Surrogate-model predictions

monoclinic HfO2, As on O's site next to Mg on Hf's site by ML-predicted HSE06 → stabilization energy of the pair in As_O(+1) + Mg_Hf(-2) → As_O–Mg_Hf(-1) 1.43 eV